# Approximate values from a learned model for real and hypothetical materials

| Compound | Symmetry | Case | Method | Remark | Result |
|---|---|---|---|---|---|
| La₂Pd₆P₃ | No. 189 | (11-21)-oriented surface | ML-DFT-PBEsol | - | vacuum work function 3.98 eV |
| Na₈SnO₆ | No. 185 | - | ML-r2SCAN+rVV10 | - | isotope-pure κph at T = 300 K, averaged over directions (BTE, r2SCAN) 3.4 W m⁻¹ K⁻¹ |
| melt-quenched amorphous 64.3B₂O₃–26.1SiO₂–9.6Y₂O₃ (mol%) | - | - | ML-r2SCAN+rVV10 | a learned potential made the glass | mass per unit volume 2.44 g cm⁻³ |
| Zn3Re3Se4Br10 | P-1 | - | ML-r2SCANh | without LO-TO splitting | highest optical phonon frequency at Γ 310 cm⁻¹ |
| Ba₃Na₂Ca₃B₁₀O₂₂ | No. 12 | (110)-oriented surface | ML-RPBE | - | S adsorption energy (RPBE) 0.72 eV |
| CoAg on an a-SiO₂ substrate | - | - | ML-DFT-r2SCAN | a learned potential made the glass; this method failed a lab check | effective work function (EWF) 3.95 eV |
| P3121 GaPO4(0001) on F-43m GaAs(110) | - | - | ML-r2SCAN+rVV10 with HSE06 band edges | - | hole barrier from GaPO₄ into GaAs -3.55 eV |
| Ba₂Sn | No. 62 | Sn self-interstitial (Snᵢ) | ML-DFT-HSE06 | further charges may be stable | (0/1-) charge transition level above the VBM 0.26 eV |
| Rb2Cd2Ge3As6 | Cm | Cd on Ge's site, in the growth that favours it most | ML-r2SCAN with HSE06 band edges | further charges may be stable | formation energy with the Fermi level at midgap 0.85 eV |
| melt-quenched amorphous As₁₀Se₈₀S₁₀ | - | - | ML-DFT-HSE06 | a learned potential made the glass | estimated electronic band gap ignoring tail states 2.23 eV |
| solid solution of zirconium in tantalum at a temperature of 400 K | - | - | ML-DFT-r2SCAN | - | free energy of grain boundary segregation -0.55 eV |
| amorphous Sn41Cu40Zr14Y5 oxynitride with 46% N | - | - | ML-r2SCAN with HSE06's shift | a learned potential made the glass; this method failed a lab check | estimated optical band gap (Tauc) 2.32 eV |
| monolayer MoSSe (S side down) on Ru(11-20) | - | - | ML-r2SCAN+rVV10 | - | work of adhesion W_adh for rigid separation 2.34 J/m2 |
| NaIn(SeO3)2 | Pnma | O vacancy | ML-r2SCAN with HSE06 band edges | further charges may be stable | (1+/0) charge transition level above the VBM 2.09 eV |
| Ti₉Se₂(010) on top of In₄Sn₃O₁₂(100) | - | - | ML-r2SCAN+rVV10 | this method failed a lab check | ideal work of separation (W_sep) 3.11 J/m2 |
| amorphous Zr67Y16B9La8 oxynitride with 41% N | - | - | ML-r2SCAN+rVV10 | a learned potential made the glass | formation energy -2.77 eV/atom |
| largely disordered Al3Ir on amorphous HfO2 with 4.5 O/nm² between them | - | - | ML-DFT-r2SCAN | a learned potential made the glass; this method failed a lab check | effective work function (EWF) 3.54 eV |
| Sc₁₅PaMn₇Se₂₈S₄ | No. 1 | (01-1)-oriented surface | ML-DFT-r2SCAN | - | specific surface energy 0.53 J/m2 |
| monolayer HfS2 on Sn(100) | - | - | ML-r2SCAN+rVV10 | - | work of adhesion W_adh for rigid separation 0.40 J/m2 |
| crystalline NbAuC₂ on an a-Al₂O₃ substrate | - | - | ML-DFT-r2SCAN | a learned potential made the glass; this method failed a lab check | effective work function (EWF) 4.57 eV |
| In0.3125Al0.5Ga0.1875As/InP on InP(001) | - | - | ML-HSE06 + spin-orbit coupling | this method failed a lab check | electron barrier from In₀.₃₁₂₅Al₀.₅Ga₀.₁₈₇₅As into InP -0.25 eV |
| In₀.₅Ga₀.₅As₀.₅₆₂₅Sb₀.₄₃₇₅/In₀.₉₃₇₅Al₀.₀₆₂₅As₀.₈₁₂₅Sb₀.₁₈₇₅ heterostructure on AlSb(001) | - | - | ML-HSE06 + spin-orbit coupling | this method failed a lab check | hole barrier from In₀.₅Ga₀.₅As₀.₅₆₂₅Sb₀.₄₃₇₅ into In₀.₉₃₇₅Al₀.₀₆₂₅As₀.₈₁₂₅Sb₀.₁₈₇₅ 0.21 eV |
| F-43m AlAs(110) on I41/a SrAu2O4(110) | - | - | ML-r2SCAN+rVV10 with HSE06 band edges | - | hole barrier from AlAs into SrAu₂O₄ 1.36 eV |
| HAsO3 | P1 | - | ML-DFT-HSE06 | - | electronic contribution to the dielectric constant 2.99 |